Sn7P10 (Fdd2), at a temperature of 300 K
functional: ML-r2SCAN
lattice thermal conductivity without isotope scattering: 1.89 W m-1 K-1

La4ZrP5 (I4)
functional: ML-r²SCAN+rVV10
incompressibility: 84 GPa

YPt4Pd4 (I4/mmm), neutral Pt vacancy (VPt), platinum chemical potential at its upper limit
functional: ML-r2SCAN
formation energy E_f: 1.10 eV

HfO2 (110) (polar orthorhombic hafnia type) with a CuPd (110) overlayer
functional: ML-r²SCAN+rVV10 with HSE06 band edges
Schottky barrier height for electrons: 3.21 eV

a-SiO2/a-HfO2 heterostructure with a ternary oxide interlayer of 75 cation% La and 25 cation% C
functional: ML-r2SCAN
remark: a learned potential made the glass; this method failed a lab check; the HfO2 is largely crystalline
ΔVth: -0.615 V

CaY on amorphous ZrO2
functional: ML-r2SCAN
remark: a learned potential made the glass; this method failed a lab check
effective work function: 3.55 eV

NiPt2Cu(212) (P4/mmm)
functional: ML-r2SCAN
E_surf: 1.96 J m-2

Li9Th5Ti10Pd6 (P6/mmm)
functional: ML-r2SCAN
ΔHf: -0.21 eV/atom

Mg2HgCdSe4 (I-42m), Li dopant on a Hg site (LiHg), at the allowed chemical potentials that minimize its formation energy
functional: ML-r²SCAN+rVV10 with HSE06 band edges
remark: further charges may be stable
defect formation energy with EF halfway between the VBM and CBM: 0.37 eV

Na2Li14Ti3O14 (Immm)
functional: ML-r2SCAN
static dielectric constant κ: 11.9

a-SiO2/a-HfO2 heterostructure with a ternary oxide interlayer of 75 cation% Sr and 25 cation% Tl
functional: ML-r2SCAN
remark: a learned potential made the glass; this method failed a lab check; the HfO2 is largely crystalline
ΔVth: -1.190 V

Ca3In3Ag6Br2F9 (P3m1)
functional: ML-r2SCAN
ΔHf: -2.19 eV/atom

Nd(ClO4)3 (P6_3/m)
functional: ML-r2SCAN
me*: 1.83 m0

V2AlC/BP (001) interface
functional: ML-r²SCAN with HSE06 band edges
remark: this method failed a lab check
Schottky barrier height for electrons: 0.98 eV

amorphous Al1O1.09N0.27 on InAlAs2
functional: ML-r²SCAN with hybrid band edges
remark: a learned potential made the glass; this method failed a lab check
conduction band offset ΔEc (positive if lower in InAlAs2): 1.60 eV

Sc3InSe6 (I-43m)
functional: ML-DD-r²SCANH with spin-orbit coupling
estimated bandgap energy: 1.55 eV

CdZnTeSe (R3m)
functional: ML-r2SCAN
isotropic average of the lattice thermal conductivity tensor at 300 K without isotopic disorder (phonon Boltzmann equation, r2SCAN meta-GGA): 6.7 W m-1 K-1

non-crystalline molybdenum-tellurium-selenium (48 at.% Mo, 31 at.% Te and 21 at.% Se)
functional: ML-r²SCAN with HSE06's shift
remark: a learned potential made the glass; this method failed a lab check
estimated Tauc gap energy ET: 1.65 eV

In4SbAs2P (P-42m)
functional: ML-r2SCAN
ΔHf: -0.30 eV/atom

Nb2MnBe3 (P63/mmc)
functional: ML-r2SCAN
estimated bandgap energy: 0.00 eV

GdMoN3 (Pna2_1)
functional: ML-r2SCAN
shear modulus: 79 GPa

LiMgHF4 (R-3m)
functional: ML-r²SCAN+rVV10
hole mass: 6.4 m0

amorphous Zn79Hf10Si11 oxide
functional: ML-r²SCAN+rVV10
remark: a learned potential made the glass
elastic modulus: 94 GPa

Li2CuSbS4 (I-42m)
functional: ML-r2SCAN
hole mass: 1.60 m0